Surrogate-model predictions

Crystal, Method, Work of separation [J/m²]
cubic Pd₃Sn(111) on a cubic Mo₃Ge(110) substrate, estimated r2SCAN+rVV10, 3.8
tetragonal Mo₂N(001) on a cubic SrMg(111) substrate, estimated r2SCAN+rVV10, 2.1